Q: What does ML-r²SCAN give for monoclinic ordered LiTa0.5Nb0.5O3 (Cm)?
A: The B0 is 117 GPa.

Q: What does ML-GGA-PBEsol give for the (10-10) surface plane of hexagonal LaCaMn (P-62m)?
A: The surface energy σ is 0.80 J m⁻².

Task: estimate the ML-r2SCAN+U result for trigonal CaNi2F6 (P-31m).
Answer: E_form -2.94 eV/atom

Q: What does ML-r²SCAN give for a-B15Ge12W9Zr64 (remark: a learned potential made the glass)?
A: The formation energy E_f is -0.23 eV/atom.

Q: What does ML-r²SCAN give for tetragonal Ca2FeMo3O12 (I41/a)?
A: The electron effective mass m* is 5.0 m₀.

Q: What does ML-r²SCAN give for rhombohedral AcThB4C2 (R-3m)?
A: The B0 is 154 GPa.

Task: estimate the ML-r²SCAN result for tetragonal K3GeF7 (P4/mbm).
Answer: electron effective mass m* 0.66 m₀

Task: estimate the ML-r2SCAN+rVV10 with HSE06 band edges result for the point defect V_Lu in rhombohedral LuAlAs2 (R3m) (remark: further charges may be stable).
Answer: transition level ε(0/-) measured from the VBM 0.10 eV

Q: What does ML-r²SCAN give for triclinic C5H7N3OS (P-1)?
A: The B0 is 13.0 GPa.

Task: estimate the ML-r2SCAN+rVV10 result for melt-quenched amorphous Y0.87Al0.13O1.5 (remark: a learned potential made the glass).
Answer: Young's modulus (Y) 114 GPa

Task: estimate the ML-GGA-PBEsol result for tetragonal V5NiSn2 (P-4m2).
Answer: B0 177 GPa

Q: What does ML-r²SCAN give for hexagonal TiNiSi (P-62m)?
A: The B0 is 185 GPa.